Machine-learning estimates, not calculations

Au(100)/NdS₂(100) interface by ML-estimated r²SCAN+rVV10 (remark: this method failed a lab check: work of separation) => work of interfacial separation 1.1 J m⁻²
Ta₃N₅(001)/AgAlS₂(110) interface by ML-estimated r²SCAN+rVV10 => work of interfacial separation 1.86 J m⁻²
NiSi(001)/LaYO₃(001) interface by ML-estimated r²SCAN+rVV10 (remark: this method failed a lab check: work of separation) => work of interfacial separation 2.06 J m⁻²
Ni₂In₃(011̄1)/CuSe₂(101) interface by ML-estimated r²SCAN+rVV10 => work of interfacial separation 1.28 J m⁻²
CuInO₂(011̄2)/CsCuO(110) interface by ML-estimated r²SCAN+rVV10 => work of interfacial separation 0.5 J m⁻²
Im-3m W(110) on Fdd2 PdF4(010) by ML-estimated r²SCAN+rVV10 (remark: this method failed a lab check: work of separation) => work of interfacial separation 5.92 J m⁻²
HfRu(100)/YIr₂(111) interface by ML-estimated r²SCAN+rVV10 => work of interfacial separation 4.13 J m⁻²
Ta₂Si(112)/TaN(112̄0) (P6̄2m) interface by ML-estimated r²SCAN+rVV10 => work of interfacial separation 3.35 J m⁻²